## SrMg14In3SiAu4 in Cmcm
ML-r2SCAN+rVV10 results
predicted band gap: 0.00 eV

## Cr4SnTe8 (chromium tin telluride) in R-3m
ML-r2SCAN+rVV10 results
predicted band gap: 0.00 eV

## ScTi4ZnB4N in Pmmm
ML-r2SCAN meta-GGA results
predicted band gap: 0.00 eV

## Ti2WNi9 in Fmm2
ML-r2SCAN meta-GGA results
predicted band gap: 0.00 eV